Within ML-HSE, the CaHf₄MgO₁₀(1 1 0) surface [P1̄, no. 2] (from the bulk band edges) is found to have an ionization potential of 7.5 eV.

The (100) surface of Ra2Ca7Ta2Nb8O38 [Pbam] was studied in ML-r²SCAN, where its ionization potential equals 5.7 eV.

the NiInAlO₄(1 1 0) surface [P222₁, no. 17] (from the bulk band edges) was studied in ML-r2SCAN+U, where its ionization potential equals 5.9 eV.

B on Ge's site in CaGeSiO5 [C2/c] (in the growth that favours it most) was studied in ML-r2SCAN with HSE06 band edges (remark: further charges may be stable), where its formation energy with Fermi level in mid gap equals 1.3 eV.

Within an ML model of a dielectric-dependent hybrid + SOC, the BaTiO₃/Ba₀.₅Pb₀.₅HfO₃ heterojunction, strained to SrTiO₃ (001) (remark: this method failed a lab check) is found to have a hole barrier from the first layer into the second of -0.3 eV.

Within an ML model of a dielectric-dependent hybrid + SOC, β-AlIn0.25Ga0.75O3/β-Al1.5Ga0.5O3 on β-Al0.25In0.25Ga1.5O3(010) (remark: this method failed a lab check) is found to have a hole barrier from the first layer into the second of 0.1 eV.

Within ML-r2SCAN+rVV10, Dy₃NTe₂ [C2/c, no. 15] is found to have a plasma frequency of 2.5 eV.

Within ML-r²SCAN, MgIn₂SnN₄ [I4̄2m, no. 121] is found to have an electronic permittivity by r2SCAN of 7.0.